Estimates for ideal, clean interfaces

When Fm-3m ThN(100) on P21/m Pt6Si5(001) is calculated with ML-predicted r²SCAN+rVV10, the work of separation is 2.89 J m⁻².

When HfO2 (100) (Pca2_1)/BaHCl (001) (P4/nmm) is calculated with ML-predicted r²SCAN+rVV10, the work of separation is 0.49 J m⁻².

We ran ML-predicted r²SCAN+rVV10 on P63/mmc Hf(0001) on Fd-3m YPt2(100) and found that its work of separation is 4.07 J m⁻².

When Mo3Ge (100) (Pm-3n)/MgCu2 (100) (Fd-3m) is calculated with ML-predicted r²SCAN+rVV10, the work of separation is 3.66 J m⁻².

When Ta3B2 (111) (P4/mbm)/RuO2 (101) (P4_2/mnm) is calculated with ML-predicted r²SCAN+rVV10, the work of separation is 4.77 J m⁻².

We ran ML-predicted r²SCAN+rVV10 on SrPd2 (111) (Fd-3m)/Nb5Te4 (110) (I4/m) and found that its work of separation is 1.3 J m⁻².

We ran ML-predicted r²SCAN+rVV10 on Nb (110) on CeO2 (111) (fluorite type) (remark: this method failed a lab check: a work of adhesion's change between two substrates) and found that its work of separation is 3 J m⁻².

We ran ML-predicted r²SCAN+rVV10 on NiTiO3 (10-11) (R-3)/SiO2 (001) (I-42d) and found that its work of separation is 2.67 J m⁻².

We ran ML-predicted r²SCAN+rVV10 on Fm-3m PbSe(110) on Cmce LaOS(201) and found that its work of separation is 0.71 J m⁻².

We ran ML-predicted r²SCAN+rVV10 on SrMg2Bi2 (0001) (P-3m1)/ZnSe (110) (F-43m) and found that its work of separation is 0.62 J m⁻².

We ran ML-predicted r²SCAN+rVV10 on Imm2 Cu2GeTe3(101) on R-3m PdCoO2(0001) and found that its work of separation is 2.82 J m⁻².

When I41/amd Sn(101) on Cmc21 K2Se3(110) is calculated with ML-predicted r²SCAN+rVV10 (remark: this method failed a lab check: work of separation), the work of separation is 0.45 J m⁻².